# Values estimated by a neural network for real and hypothetical materials

CaNi2Cd [Pmma] by ML-GGA-PBEsol => states at Fermi level 0.76 per eV per atom
Ti2TaC [Amm2] by ML-r²SCAN => states at Fermi level 0.72 per eV per atom
La2ZnCuPd [Pnnm] by ML-r²SCAN => states at Fermi level 0.71 per eV per atom
Y6GaPd3Se2 [C2/m] by ML-r2SCAN+rVV10 => states at Fermi level 0.546 per eV per atom
MgMoC2 [P-6m2] by ML-r²SCAN => states at Fermi level 0.319 per eV per atom
Ho2AlFe4Pt [Pmma] by ML-r²SCAN => states at Fermi level 0.588 per eV per atom
Zr4MnPd [P4/mcc] by ML-r²SCAN => states at Fermi level 1.01 per eV per atom
La6P2Y3S [C2/m] by ML-r²SCAN => states at Fermi level 0.71 per eV per atom
ScZr2Co3 [P-3m1] by ML-r²SCAN => states at Fermi level 0.398 per eV per atom
Hf10ScN12 [I41/acd] by ML-r²SCAN => states at Fermi level 0.213 per eV per atom
MnRhAsO6 [P-31c] by ML-r2SCAN+U => states at Fermi level 0.343 per eV per atom
Pd6InGa [P4/mmm] by ML-r²SCAN => states at Fermi level 0.80 per eV per atom